Machine-learning estimates (not calculations):

When LaSi₃Ag₇Pd₁₃Au₇ in C2/m, monoclinic is calculated with ML-DFT-HSE06, the predicted band gap is 0.00 eV. When KScO₂ in R3̄m, rhombohedral is calculated with ML-DFT-HSE06, the predicted band gap is 5.44 eV. When ordered K₁.₅Li₀.₅PaSe₃ in C2/m, monoclinic is calculated with ML-DD-RSH-CAM with spin-orbit coupling, the predicted band gap is 3.01 eV. When Fe₅O₃(LuO₃)₃ in R3̄c, rhombohedral is calculated with ML-DFT-HSE06, the predicted band gap is 3.13 eV. We ran ML-DFT-HSE06 on Cr₂BiPIr₂O₁₂ in P4₂nm, tetragonal and found that its predicted band gap is 0.34 eV. When K₂LiNbS₄ in C2, monoclinic is calculated with ML-DFT-HSE06, the predicted band gap is 2.97 eV. When CuPtCoS4 in C2 is calculated with ML-DFT-HSE06, the predicted band gap is 1.00 eV. We ran ML-DFT-HSE06 on C₈H₁₈Mg₃N₁₂O₆Se₂ in P1̄, triclinic and found that its predicted band gap is 4.83 eV. When SrV₃O₈ in Cm, monoclinic is calculated with ML-DFT-HSE06, the predicted band gap is 1.92 eV. When ordered Ho₂Ta₀.₅Nb₀.₅S₂ in Pccn, orthorhombic is calculated with ML-DFT-HSE06 (remark: 4f levels left out), the predicted band gap is 0.00 eV. We ran ML-DFT-HSE06 on Mg₂Mn₂S₅ in C2/m, monoclinic and found that its predicted band gap is 0.37 eV. We ran ML-DFT-HSE06 on copper nitrate in P2₁/c, monoclinic and found that its predicted band gap is 3.88 eV. When C₁₅F₁₆N₂S in P1̄, triclinic is calculated with ML-DFT-HSE06, the predicted band gap is 3.55 eV. We ran ML-DFT-HSE06 on ZnNiTh₂O₆ in Fdd2, orthorhombic and found that its predicted band gap is 4.42 eV. When Lu₄Nb₃SbO₁₆ in I4₁/acd, tetragonal is calculated with ML-DD-r2SCANH with spin-orbit coupling, the predicted band gap is 5.73 eV. When Ti₇Sn₃GeBi₂O₂₅ in P6₃/m, hexagonal is calculated with ML-G0W0 with spin-orbit coupling, the predicted band gap is 4.06 eV.